Learned estimates of DFT results for real and hypothetical materials.

ML-r2SCAN+rVV10 run on Cs3ThPu2Se6 in C2/m finished: estimated VBM–CBM gap = 0.00 eV
ML-r2SCAN run on YCa2AuO4 in P-3m1 finished: modulus of rigidity (G) = 37.4 GPa
ML-r2SCAN+rVV10 run on P63/mmc C(0001) on F-43m CuI(100), fit 2 (remark: this method failed a lab check) finished: work per unit area to separate the interface into two free surfaces = 0.20 J m⁻²
ML-r2SCAN+rVV10 with HSE06 band edges run on I41/a CaMoO4(112) on P63mc BeO(10-10) finished: valence-band edge of CaMoO4 above that of BeO = -0.62 eV
ML-r2SCAN run on Y2Ga3Al in Fmmm finished: formation energy = -0.70 eV/atom
ML-HSE06 run on ScInIrO6 in P321 finished: electronic dielectric constant = 6.55
ML-DD-RSH-CAM run on double perovskite Ba2MgMoO6, Mg_Ba defect (remark: further charges may be stable) finished: (-1/0) charge transition level above the VBM = 4.35 eV
ML-r2SCAN+rVV10 run on a-(SiO2)0.737(La2O3)0.117(CaO)0.145 (remark: a learned potential made the glass) finished: density = 3.45 g/cm³
ML-r2SCAN with HSE06 band edges run on Zr2Si contact to AlN (0001) (remark: this method failed a lab check) finished: n-type Schottky barrier height = 2.48 eV
ML-HSE06 run on Th(P2O4)2·2H2O in C2/c finished: estimated VBM–CBM gap = 7.13 eV
ML-r2SCAN+rVV10 run on Zr2NbC in C2/m finished: bulk modulus B_0 = 134 GPa
ML-r2SCAN+rVV10 run on (NH4)3U2(PO4)F9·2H2O in C2/m finished: formation energy = -1.89 eV/atom
ML-r2SCAN run on Sr2Ag3Au in Fmmm finished: intrinsic resistivity at 300 K = 11.1 μΩ cm
an ML model of a dielectric-dependent hybrid + spin-orbit coupling run on La0.5Bi0.5Al0.25Sc0.75O3/KNbxSb1−xO3 (x = 0.25) interface grown on KTaO3(001) (remark: this method failed a lab check) finished: conduction-band edge of KNb0.25Sb0.75O3 above that of La0.5Bi0.5Al0.25Sc0.75O3 = -2.17 eV
ML-r2SCAN+rVV10 with HSE06 band edges run on AlF3 (10-14)/SrCrO4 (101) [I4_1/amd] finished: valence-band edge of AlF3 above that of SrCrO4 = -3.00 eV
ML-r2SCAN+rVV10 with HSE06 band edges run on quartz-type GeO2 (0001) with a RuAl (110) overlayer finished: n-type Schottky barrier height = 0.49 eV
ML-r2SCAN with hybrid band edges run on amorphous Ta0.7Ir0.3O2.2 on 4H-SiC (remark: a learned potential made the glass; this method failed a lab check) finished: conduction-band edge of Ta0.7Ir0.3O2.2 above that of 4H-SiC = 0.33 eV
ML-r2SCAN run on NaSiTe2 in P-1, (100) surface finished: VBM depth below vacuum = 4.24 eV
ML-r2SCAN run on DyY2Bi6I3O12 in P-3m1 finished: bulk modulus B_0 = 53 GPa
ML-r2SCAN run on Y2PdS in Cmcm finished: modulus of rigidity (G) = 40.2 GPa
ML-r2SCAN+rVV10 run on La3Na3Sb4 in I-43d finished: hole eff. mass = 0.68 m₀
ML-r2SCAN+rVV10 run on Bi2Te2Se (0001) with a SrAg5 (10-10) overlayer (remark: this method failed a lab check) finished: work per unit area to separate the interface into two free surfaces = 0.93 J m⁻²
ML-r2SCAN run on CsHf2(VO4)3 in R-3c (remark: without LO-TO splitting) finished: maximum zone-center phonon frequency (no LO-TO splitting) = 1024 cm⁻¹
ML-r2SCAN run on Y2SiIr3Pt3 in I-42m finished: formation energy = -0.94 eV/atom